Machine-learning estimates for real and hypothetical materials (not simulated directly).

formula & symmetry & case & functional & remark & result \\
\hline
Zn5SeS4 & I-4m2 & point defect Al_Zn, in the growth limit that most favours this defect & ML-r²SCAN with HSE06 band edges & further charges may be stable & formation energy with Fermi level in mid gap -0.24 eV \\
W7MoSe16 & P-6m2 & point defect Nb_Mo, in the growth limit that most favours this defect & ML-r²SCAN+rVV10 with HSE06 band edges & further charges may be stable & formation energy with Fermi level in mid gap -0.40 eV \\
MgCdS2 & Pmn2_1 & point defect Cd_i, in the growth limit that most favours this defect & ML-r²SCAN+rVV10 with HSE06 band edges & further charges may be stable & formation energy with Fermi level in mid gap 1.41 eV \\
BN & F-43m & point defect O_N & an ML model of the study of a defect (r²SCAN+rVV10, against HSE06's band edges, with one trapped carrier's self-interaction removed) & further charges may be stable & defect's formation energy in mid-gap, under the growth that favours it 1.41 eV \\